Calculated results with some random noise added

wurtzite AlN, Mg_Al substitutional defect and Ge substituting for Al on neighbouring sites by approximate HSE06 -> reaction energy gain for Ge_Al(+1) + Mg_Al(-1) → Ge_Al–Mg_Al(0) 0.51 eV
wurtzite ZnO, vacancy left by a missing Zn atom and a single F atom replacing O on neighbouring sites by approximate HSE06 -> binding energy (positive if they attract) (F_O(+1) + v_Zn(0) → F_O–v_Zn(+1)) 1.06 eV
monoclinic ZrO2 in P21/c, extra F atom between lattice sites immediately neighbouring one Ge atom in place of a host Zr atom by approximate HSE06 (remark: Ge_Zr–F_i can rearrange into a lower defect; F_i can rearrange into a lower defect) -> binding energy (positive if they attract) (Ge_Zr(-2) + F_i(-1) → Ge_Zr–F_i(-3)) 0.15 eV
Hf0.5Zr0.5O2 in hafnia's polar orthorhombic form, with Hf and Zr in alternate (001) planes, carbon replacing an oxygen atom next to titanium replacing a hafnium atom by approximate HSE06 -> binding energy (positive if they attract) (between neutral defects) 1.82 eV
monoclinic HfO2, nearest-neighbour pair of the Al-on-Hf substitution and the O monovacancy by approximate HSE06 -> binding energy, neutral complex from neutral partners 3.86 eV